A fitted model's guesses

melt-quenched amorphous Sc28.2Si6.4Sr5.2O60.2 | ML-r2SCAN (remark: a learned potential made the glass) | formation energy -3.5 eV atom⁻¹
orthorhombic Rb2H2Cl3F [Fmm2] | ML-r2SCAN | bulk modulus B0 14 GPa
amorphous Se72Al24Ti4 oxide | an ML model of a learned potential | ρ 3.4 g/cm^3
tetragonal Ni3GeV4O16 [P-4] | ML-r2SCAN+U | shear elastic modulus 49 GPa
tetragonal LaCuOS(001)/hexagonal MoSe2(0001) heterojunction, fit 2 | ML-r2SCAN+rVV10 with HSE06 band edges | valence band offset of the film with respect to the substrate 0.5 eV
melt-quenched amorphous Si:H (63 at.% Si and 37 at.% H, density 1.760 g/cm³) | ML-r2SCAN (remark: a learned potential made the glass) | static relative permittivity εr 9
triclinic CsSr2Si3O8(OH) [P-1], V_Cs | ML-HSE06 (remark: further charges may be stable) | acceptor ionization energy (0/-1) 1.0 eV
melt-quenched amorphous Sr33.3Si11.1O55.6 | an ML model of a learned potential | ρ 4.1 g/cm^3
melt-quenched amorphous Zr31Ba3.4O65.5 | ML-r2SCAN+rVV10 (remark: a learned potential made the glass) | formation energy -3.6 eV atom⁻¹
monoclinic ZnInAlAs2Te [Cm] | ML-r2SCAN+rVV10 | effective mass of electrons 0.11 m_e
β-Al0.5In0.25Ga1.25O3/β-ScIn0.25Ga0.75O3 on β-Al0.5In0.5GaO3(−201) | an ML model of a dielectric-dependent hybrid + spin-orbit coupling (remark: this method failed a lab check) | valence band offset of the first layer with respect to the second layer 0.1 eV
tetragonal Na2CdHgBr4(001) [I-42m] | ML-r2SCAN | surface energy 0.1 J/m²
melt-quenched amorphous Zr–Mg–Sr–O–N (29.5 at.% Zr, 5.3 at.% Mg, 3 at.% Sr, 51.6 at.% O and 10.6 at.% N) | ML-r2SCAN with HSE06's shift (remark: a learned potential made the glass; this method failed a lab check) | predicted Tauc optical gap 3.8 eV
tetragonal La2Sc3As2P3 [I-42m] | ML-r2SCAN | shear elastic modulus 49 GPa
rhombohedral ordered Sn0.9375Ge0.0625S2 [R-3m] | ML-r2SCAN+rVV10 | predicted bandgap 1.2 eV
In0.5Ga0.5P/In0.3125Ga0.6875As0.125P0.875 heterojunction on GaAs(001) | ML-HSE06 + spin-orbit coupling (remark: this method failed a lab check) | conduction band offset of the second layer with respect to the first layer 0.0 eV
rhombohedral Ga2O3(01-12) contacted by orthorhombic Y3Ge5(011) | ML-r2SCAN+rVV10 with HSE06 band edges (remark: this method failed a lab check) | electron Schottky barrier 0.7 eV
melt-quenched amorphous P10.7Sn10.4Si8.5Zr1.9O68.5 | ML-r2SCAN+rVV10 (remark: a learned potential made the glass) | ρ 3.7 g/cm^3
Sc(0001)/ML HfS2 | ML-r2SCAN+rVV10 with HSE06 band edges (remark: this method failed a lab check) | electron Schottky barrier 0.3 eV
monoclinic GaSbF6(110) [C2/m], from the bulk band edges | ML-r2SCAN+rVV10 | ionisation energy 7.7 eV
tetragonal SnO2(100)/cubic BAs(100) junction | ML-r2SCAN+rVV10 (remark: this method failed a lab check) | work of separation W_sep 2.3 J/m²
amorphous Cu91Si9 oxide | ML-r2SCAN+rVV10 (remark: a learned potential made the glass) | tensile modulus 72 GPa
monoclinic Cu3SiO3 [P2_1] | ML-HSE06 | formation energy per atom -1.4 eV atom⁻¹
Pnma SrZrO3(010) on R-3c Ga2O3(01-12) | ML-r2SCAN+rVV10 with HSE06 band edges | valence band offset of the film with respect to the substrate 0.2 eV